Machine-learning estimates, not calculations

{"compound": "BN", "system": "+3 state of Cr on interstitial sites, zinc-blende", "method": "estimated HSE06", "migration barrier [eV]": 2.59}
{"compound": "CdTe", "space_group": "F-43m", "system": "Be(i)^+2, zinc-blende", "method": "surrogate r2SCAN", "long-range migration barrier [eV]": 0.68}
{"compound": "AlAs", "space_group": "F-43m", "system": "interstitial Ni atom, q = +2, zinc-blende", "method": "estimated HSE06", "migration energy [eV]": 0.68}
{"compound": "Sc2O3", "space_group": "Ia-3", "system": "interstitially diffusing Sb, q = -1, bixbyite", "method": "ML-HSE06", "migration energy [eV]": 1.22}
{"compound": "Al2O3", "space_group": "R-3c", "system": "Se migration by the vacancy mechanism, corundum, on O's site, paired with a vacancy of O, charge +2", "method": "estimated r2SCAN", "hopping barrier for long-range diffusion [eV]": 3.27}
{"compound": "wurtzite BeO", "system": "Ta_int in charge state +3", "method": "surrogate r2SCAN", "hopping barrier for long-range diffusion [eV]": 2.4}
{"compound": "GaP", "system": "O substituting P and migrating via a P vacancy in charge state +2, zinc-blende", "method": "ML-r2SCAN", "rate-limiting migration barrier [eV]": 2.64}
{"compound": "ZrO2", "space_group": "P42/nmc", "system": "Mn migration by the interstitial mechanism, tetragonal, charge +3", "method": "ML-estimated HSE06", "migration barrier [eV]": 1.72}
{"compound": "LiTaO3", "system": "Ru in interstitial configuration in the +3 charge state, rhombohedral", "method": "ML-predicted HSE06", "hopping barrier for long-range diffusion [eV]": 2.81}
{"compound": "hexagonal La2O3", "system": "Ni on the La site paired with a La vacancy in the -4 charge state", "method": "ML-estimated r2SCAN", "migration energy [eV]": 1.6}
{"compound": "4H-SiC", "system": "Sn_Si-V_Si pair with charge +1", "method": "ML-estimated r2SCAN", "migration barrier [eV]": 6.35}
{"compound": "zinc-blende ZnSe", "system": "Fe_int carrying total charge +2", "method": "ML-r2SCAN", "migration barrier [eV]": 0.54}
{"compound": "TiO2", "system": "interstitially diffusing Zn in the +3 charge state, anatase", "method": "ML-estimated HSE06", "rate-limiting migration barrier [eV]": 1.05}
{"compound": "SnO", "space_group": "P4/nmm", "system": "interstitial C atom with charge +2, tetragonal", "method": "ML-estimated r2SCAN", "energy barrier for diffusion (excluding formation) [eV]": 1.07}
{"compound": "SrTiO3", "space_group": "I4/mcm", "system": "interstitial Zn diffusion, tetragonal, charge +3", "method": "ML-r2SCAN", "migration barrier [eV]": 1.41}
{"compound": "HfO2", "space_group": "P21/c", "system": "migration of interstitial iron, monoclinic, charge +2", "method": "ML-estimated r2SCAN", "migration barrier [eV]": 3.33}
{"compound": "rutile SnO2", "system": "interstitial Pd atom in the +1 charge state", "method": "surrogate r2SCAN", "energy barrier for diffusion (excluding formation) [eV]": 0.33}
{"compound": "rock-salt MgO", "system": "interstitially diffusing Nb [+3]", "method": "surrogate r2SCAN", "migration barrier [eV]": 1.93}
{"compound": "SiGe", "space_group": "F-43m", "system": "migration of interstitial B, ordered zinc-blende, charge 0", "method": "ML-estimated HSE06", "kinetic barrier to long-range diffusion [eV]": 0.81}
{"compound": "GeO2", "space_group": "P42/mnm", "system": "Be atom at an interstitial site, q = +2, rutile", "method": "ML-estimated HSE06", "hopping barrier for long-range diffusion [eV]": 0.73}
{"compound": "Y3Al5O12", "space_group": "Ia-3d", "system": "interstitially diffusing Fe carrying total charge 0, garnet", "method": "surrogate HSE06", "migration energy [eV]": 0.48}
{"compound": "germanium", "system": "0 state of P_i", "method": "surrogate r2SCAN", "activation energy for migration [eV]": 0.44}
{"compound": "Si", "space_group": "Fd-3m", "system": "Ta(i), q = -1, diamond-cubic", "method": "surrogate r2SCAN", "energy barrier for diffusion (excluding formation) [eV]": 2.23}
{"compound": "WS2", "space_group": "P63/mmc", "system": "diffusing Li interstitials [+1], bulk 2H", "method": "ML-predicted r2SCAN", "kinetic barrier to long-range diffusion [eV]": 0.6}